Machine-learning estimates (not simulated directly):

Calculations on amorphous SiO2/HfO2 with an oxide layer of 75% Ce and 25% Zr with ML-r²SCAN (remark: a learned potential made the glass; this method failed a lab check; the HfO2 is largely crystalline) yield a ΔVt of -0.440 V.

Calculations on a-SiO₂/(Ge,Rb)Ox/a-HfO₂ (Ge:Rb = 50:50 in the interlayer) with ML-r²SCAN (remark: a learned potential made the glass; this method failed a lab check; the HfO2 is largely crystalline) yield a ΔVt of -1.088 V.

With ML-r²SCAN, we obtain for a-SiO₂/(Tb,Sn)Ox/a-HfO₂ (Tb:Sn = 75:25 in the interlayer) (remark: a learned potential made the glass; this method failed a lab check; the HfO2 is largely crystalline) a ΔVt of -0.333 V.

Calculations on amorphous SiO2/HfO2 with an oxide layer of 75% Ag and 25% P with ML-r²SCAN (remark: a learned potential made the glass; this method failed a lab check; the HfO2 is largely crystalline) yield a ΔVt of -0.903 V.

With ML-r²SCAN, we obtain for a-SiO₂/(Li,Zr)Ox/a-HfO₂ (Li:Zr = 50:50 in the interlayer) (remark: a learned potential made the glass; this method failed a lab check; the HfO2 is largely crystalline) a ΔVt of -0.561 V.

With ML-r²SCAN, we obtain for a-SiO₂/(Nb,Po)Ox/a-HfO₂ (Nb:Po = 75:25 in the interlayer) (remark: a learned potential made the glass; this method failed a lab check; the HfO2 is largely crystalline) a ΔVt of -0.645 V.

With ML-r²SCAN, we obtain for amorphous SiO2/HfO2 with an oxide layer of 75% Tb and 25% Ca (remark: a learned potential made the glass; this method failed a lab check; the HfO2 is largely crystalline) a ΔVt of -0.559 V.

With ML-r²SCAN, we obtain for a-SiO₂/(C,Li)Ox/a-HfO₂ (C:Li = 50:50 in the interlayer) (remark: a learned potential made the glass; this method failed a lab check; the HfO2 is largely crystalline) a ΔVt of -0.936 V.

Calculations on a-SiO₂/(La,Pm)Ox/a-HfO₂ (La:Pm = 75:25 in the interlayer) with ML-r²SCAN (remark: a learned potential made the glass; this method failed a lab check; the HfO2 is largely crystalline) yield a ΔVt of -0.626 V.

Calculations on amorphous SiO2/HfO2 with an oxide layer of 75% U and 25% Nd with ML-r²SCAN (remark: a learned potential made the glass; this method failed a lab check; the HfO2 is largely crystalline) yield a ΔVt of -0.237 V.

Calculations on a-SiO₂/(Pb,Mo)Ox/a-HfO₂ (Pb:Mo = 75:25 in the interlayer) with ML-r²SCAN (remark: a learned potential made the glass; this method failed a lab check; the HfO2 is largely crystalline) yield a ΔVt of -0.751 V.

With ML-r²SCAN, we obtain for a-SiO₂/(La,Ac)Ox/a-HfO₂ (La:Ac = 75:25 in the interlayer) (remark: a learned potential made the glass; this method failed a lab check; the HfO2 is largely crystalline) a ΔVt of -0.637 V.

Calculations on a-SiO₂/(Nd,Hg)Ox/a-HfO₂ (Nd:Hg = 75:25 in the interlayer) with ML-r²SCAN (remark: a learned potential made the glass; this method failed a lab check; the HfO2 is largely crystalline) yield a ΔVt of -0.759 V.

With ML-r²SCAN, we obtain for amorphous SiO2/HfO2 with an oxide layer of 75% Dy and 25% Eu (remark: a learned potential made the glass; this method failed a lab check; the HfO2 is largely crystalline) a ΔVt of -0.406 V.

With ML-r²SCAN, we obtain for a-SiO₂/(Tm,Be)Ox/a-HfO₂ (Tm:Be = 75:25 in the interlayer) (remark: a learned potential made the glass; this method failed a lab check; the HfO2 is largely crystalline) a ΔVt of -0.208 V.

With ML-r²SCAN, we obtain for amorphous SiO2/HfO2 with an oxide layer of 50% Eu and 50% Mo (remark: a learned potential made the glass; this method failed a lab check; the HfO2 is largely crystalline) a ΔVt of -0.309 V.

Calculations on an amorphous SiO₂/HfO₂ stack with a layer of gadolinium oxide at a cation areal density of 3.6×10¹⁴ cm⁻² with ML-r²SCAN (remark: a learned potential made the glass; this method failed a lab check; the HfO2 is largely crystalline) yield a ΔVt of -0.446 V.

Calculations on a-SiO₂/(Ac,In)Ox/a-HfO₂ (Ac:In = 50:50 in the interlayer) with ML-r²SCAN (remark: a learned potential made the glass; this method failed a lab check; the HfO2 is largely crystalline) yield a ΔVt of -0.459 V.

Calculations on a-SiO₂/(Ag,W)Ox/a-HfO₂ (Ag:W = 50:50 in the interlayer) with ML-r²SCAN (remark: a learned potential made the glass; this method failed a lab check; the HfO2 is largely crystalline) yield a ΔVt of -0.679 V.

Calculations on a-SiO₂/(Dy,Tc)Ox/a-HfO₂ (Dy:Tc = 50:50 in the interlayer) with ML-r²SCAN (remark: a learned potential made the glass; this method failed a lab check; the HfO2 is largely crystalline) yield a ΔVt of -0.288 V.

Calculations on amorphous SiO2/HfO2 with an oxide layer of 50% Dy and 50% Te with ML-r²SCAN (remark: a learned potential made the glass; this method failed a lab check; the HfO2 is largely crystalline) yield a ΔVt of -0.483 V.

Calculations on a-SiO₂/(Te,Sc)Ox/a-HfO₂ (Te:Sc = 75:25 in the interlayer) with ML-r²SCAN (remark: a learned potential made the glass; this method failed a lab check; the HfO2 is largely crystalline) yield a ΔVt of -0.703 V.

Calculations on amorphous SiO2/HfO2 with an oxide layer of 75% Mg and 25% Tc with ML-r²SCAN (remark: a learned potential made the glass; this method failed a lab check; the HfO2 is largely crystalline) yield a ΔVt of -0.326 V.

With ML-r²SCAN, we obtain for amorphous SiO2/HfO2 with an oxide layer of 50% P and 50% Na, at 10.9×10¹⁴ cations/cm² (remark: a learned potential made the glass; this method failed a lab check; the HfO2 is largely crystalline) a ΔVt of -0.994 V.